Estimates for ideal, clean interfaces

| Crystal | Theory | Work of separation per unit area [J/m^2] |
|---|---|---|
| Fm-3m CoSi2(110) on P63/mmc Mg(10-10) | estimated r2SCAN+rVV10 | 2.4 |
| NaF(100) covered by Ca2Ta2O7(100) | estimated r2SCAN+rVV10 | 0.3 |